{"compound": "a-SiO2/(Ta,Rb)O_x/a-HfO2 (Ta:Rb = 75:25 in the interlayer)", "method": "ML-r2SCAN", "remark": "a learned potential made the glass; this method failed a lab check; the HfO2 is largely crystalline", "threshold voltage shift [V]": -0.809}
{"compound": "a-SiO2/(Ga,Ra)O_x/a-HfO2 (Ga:Ra = 75:25 in the interlayer)", "method": "ML-r2SCAN", "remark": "a learned potential made the glass; this method failed a lab check; the HfO2 is largely crystalline", "threshold voltage shift [V]": -0.373}
{"compound": "AgO_x-inserted amorphous SiO2/HfO2 at a cation dose of 10.9×10¹⁴ cm⁻²", "method": "ML-r2SCAN", "remark": "a learned potential made the glass; this method failed a lab check; the HfO2 is largely crystalline", "threshold voltage shift [V]": -0.945}
{"compound": "a-SiO2/(Eu,Sc)O_x/a-HfO2 (Eu:Sc = 50:50 in the interlayer)", "method": "ML-r2SCAN", "remark": "a learned potential made the glass; this method failed a lab check; the HfO2 is largely crystalline", "threshold voltage shift [V]": -0.275}
{"compound": "amorphous SiO2/HfO2 with an oxide layer of 50% P and 50% Sc", "method": "ML-r2SCAN", "remark": "a learned potential made the glass; this method failed a lab check; the HfO2 is largely crystalline", "threshold voltage shift [V]": -0.279}
{"compound": "amorphous SiO2/HfO2 with an oxide layer of 75% Mg and 25% Y", "method": "ML-r2SCAN", "remark": "a learned potential made the glass; this method failed a lab check; the HfO2 is largely crystalline", "threshold voltage shift [V]": -0.366}
{"compound": "a-SiO2/(Y,Al)O_x/a-HfO2 (Y:Al = 75:25 in the interlayer)", "method": "ML-r2SCAN", "remark": "a learned potential made the glass; this method failed a lab check; the HfO2 is largely crystalline", "threshold voltage shift [V]": -0.288}
{"compound": "a-SiO2/(Gd,Ga)O_x/a-HfO2 (Gd:Ga = 75:25 in the interlayer)", "method": "ML-r2SCAN", "remark": "a learned potential made the glass; this method failed a lab check; the HfO2 is largely crystalline", "threshold voltage shift [V]": -0.345}
{"compound": "amorphous SiO2/HfO2 with an oxide layer of 75% Sr and 25% Nb", "method": "ML-r2SCAN", "remark": "a learned potential made the glass; this method failed a lab check; the HfO2 is largely crystalline", "threshold voltage shift [V]": -0.963}
{"compound": "a-SiO2/(W,Mo)O_x/a-HfO2 (W:Mo = 75:25 in the interlayer)", "method": "ML-r2SCAN", "remark": "a learned potential made the glass; this method failed a lab check; the HfO2 is largely crystalline", "threshold voltage shift [V]": -0.211}
{"compound": "amorphous SiO2/HfO2 with an oxide layer of 50% Lu and 50% Nd", "method": "ML-r2SCAN", "remark": "a learned potential made the glass; this method failed a lab check; the HfO2 is largely crystalline", "threshold voltage shift [V]": -0.415}
{"compound": "amorphous SiO2/HfO2 with an oxide layer of 75% O and 25% Po", "method": "ML-r2SCAN", "remark": "a learned potential made the glass; this method failed a lab check; the HfO2 is largely crystalline", "threshold voltage shift [V]": -1.012}
{"compound": "a-SiO2/(Gd,Tc)O_x/a-HfO2 (Gd:Tc = 75:25 in the interlayer)", "method": "ML-r2SCAN", "remark": "a learned potential made the glass; this method failed a lab check; the HfO2 is largely crystalline", "threshold voltage shift [V]": -0.374}
{"compound": "a-SiO2/(In,Pr)O_x/a-HfO2 (In:Pr = 50:50 in the interlayer)", "method": "ML-r2SCAN", "remark": "a learned potential made the glass; this method failed a lab check; the HfO2 is largely crystalline", "threshold voltage shift [V]": -0.409}
{"compound": "amorphous SiO2/HfO2 with an oxide layer of 50% Ce and 50% Nb, at 3.6×10¹⁴ cations/cm²", "method": "ML-r2SCAN", "remark": "a learned potential made the glass; this method failed a lab check; the HfO2 is largely crystalline", "threshold voltage shift [V]": -0.437}
{"compound": "amorphous SiO2/HfO2 with an oxide layer of 50% Tb and 50% Sn", "method": "ML-r2SCAN", "remark": "a learned potential made the glass; this method failed a lab check; the HfO2 is largely crystalline", "threshold voltage shift [V]": -0.215}
{"compound": "amorphous SiO2/HfO2 with an oxide layer of 50% Sm and 50% Ga", "method": "ML-r2SCAN", "remark": "a learned potential made the glass; this method failed a lab check; the HfO2 is largely crystalline", "threshold voltage shift [V]": -0.252}
{"compound": "a-SiO2/(Li,Ca)O_x/a-HfO2 (Li:Ca = 75:25 in the interlayer)", "method": "ML-r2SCAN", "remark": "a learned potential made the glass; this method failed a lab check; the HfO2 is largely crystalline", "threshold voltage shift [V]": -0.852}
{"compound": "a-SiO2/(Ba,La)O_x/a-HfO2 (Ba:La = 50:50 in the interlayer)", "method": "ML-r2SCAN", "remark": "a learned potential made the glass; this method failed a lab check; the HfO2 is largely crystalline", "threshold voltage shift [V]": -1.063}
{"compound": "a-SiO2/(W,Ag)O_x/a-HfO2 (W:Ag = 75:25 in the interlayer)", "method": "ML-r2SCAN", "remark": "a learned potential made the glass; this method failed a lab check; the HfO2 is largely crystalline", "threshold voltage shift [V]": -0.519}
{"compound": "stack with a mixed oxide of beryllium (50%) and yttrium (50%) between amorphous SiO2 and amorphous HfO2 at a coverage of 3.6×10¹⁴ cations/cm²", "method": "ML-r2SCAN", "remark": "a learned potential made the glass; this method failed a lab check; the HfO2 is largely crystalline", "threshold voltage shift [V]": -0.192}
{"compound": "amorphous SiO2/HfO2 with an oxide layer of 50% U and 50% La, at 10.9×10¹⁴ cations/cm²", "method": "ML-r2SCAN", "remark": "a learned potential made the glass; this method failed a lab check; the HfO2 is largely crystalline", "threshold voltage shift [V]": -0.330}
{"compound": "a-SiO2/(Zr,Gd)O_x/a-HfO2 (Zr:Gd = 75:25 in the interlayer)", "method": "ML-r2SCAN", "remark": "a learned potential made the glass; this method failed a lab check; the HfO2 is largely crystalline", "threshold voltage shift [V]": -0.167}
{"compound": "a-SiO2/(Tb,Sc)O_x/a-HfO2 (Tb:Sc = 75:25 in the interlayer)", "method": "ML-r2SCAN", "remark": "a learned potential made the glass; this method failed a lab check; the HfO2 is largely crystalline", "threshold voltage shift [V]": -0.359}
{"compound": "a-SiO2/(Lu,Ag)O_x/a-HfO2 (Lu:Ag = 75:25 in the interlayer)", "method": "ML-r2SCAN", "remark": "a learned potential made the glass; this method failed a lab check; the HfO2 is largely crystalline", "threshold voltage shift [V]": -0.592}
{"compound": "a-SiO2/(Ta,Zr)O_x/a-HfO2 (Ta:Zr = 75:25 in the interlayer)", "method": "ML-r2SCAN", "remark": "a learned potential made the glass; this method failed a lab check; the HfO2 is largely crystalline", "threshold voltage shift [V]": -0.155}
{"compound": "amorphous SiO2/HfO2 with an oxide layer of 75% Li and 25% Th", "method": "ML-r2SCAN", "remark": "a learned potential made the glass; this method failed a lab check; the HfO2 is largely crystalline", "threshold voltage shift [V]": -0.838}
{"compound": "amorphous SiO2/HfO2 gate stack with NbO_x dipole layer", "method": "ML-r2SCAN", "remark": "a learned potential made the glass; this method failed a lab check; the HfO2 is largely crystalline", "threshold voltage shift [V]": -0.238}
{"compound": "amorphous SiO2/HfO2 with an oxide layer of 50% Be and 50% W, at 10.9×10¹⁴ cations/cm²", "method": "ML-r2SCAN", "remark": "a learned potential made the glass; this method failed a lab check; the HfO2 is largely crystalline", "threshold voltage shift [V]": 0.010}
{"compound": "MoO_x-inserted amorphous SiO2/HfO2 at a cation dose of 10.9×10¹⁴ cm⁻²", "method": "ML-r2SCAN", "remark": "a learned potential made the glass; this method failed a lab check; the HfO2 is largely crystalline", "threshold voltage shift [V]": -0.245}
{"compound": "a-SiO2/(Ge,Y)O_x/a-HfO2 (Ge:Y = 75:25 in the interlayer)", "method": "ML-r2SCAN", "remark": "a learned potential made the glass; this method failed a lab check; the HfO2 is largely crystalline", "threshold voltage shift [V]": -0.118}
{"compound": "a-SiO2/(Mo,Ge)O_x/a-HfO2 (Mo:Ge = 75:25 in the interlayer)", "method": "ML-r2SCAN", "remark": "a learned potential made the glass; this method failed a lab check; the HfO2 is largely crystalline", "threshold voltage shift [V]": -0.200}